ML-r2SCAN meta-GGA predicts that the a-Al₂O₃–BiTi interface (remark: a learned potential made the glass; this method failed a lab check) has an effective work function of 4.1 eV.

ML-r2SCAN meta-GGA predicts that tetragonal Ba2 Cu3 Li4 Sb1 (P-4m2, tetragonal) has a predicted band gap Eg of 0.0 eV.